1. Mn-Cu-Al compound Mn2CuAl [I4/mmm]: ML-DFT-r2SCAN shear modulus G 59 GPa
2. Y2MoOsSi2C [Cm]: ML-DFT-r2SCAN shear modulus G 75 GPa
3. Sc-Zn-Pt-Sn compound Sc2Zn4Pt3Sn [P-4m2]: ML-DFT-r2SCAN shear modulus G 24.5 GPa
4. lithium vanadium iridium oxide (Li5V14IrO36) [Amm2]: ML-DFT-r2SCAN shear modulus G 32.7 GPa
5. Tl3TaSe4 [I-43m]: ML-DFT-r2SCAN shear modulus G 6.3 GPa
6. Sr-Pt-Cu compound Sr4Pt3Cu [Pmm2]: ML-r2SCAN+rVV10 shear modulus G 24.9 GPa
7. magnesium gallium selenide (Mg3Ga2Se6) [R-3m]: ML-DFT-r2SCAN shear modulus G 19.1 GPa
8. Li-Lu-Mg-Cu compound Li3Lu8MgCu8 [P4/mbm]: ML-DFT-r2SCAN shear modulus G 27.9 GPa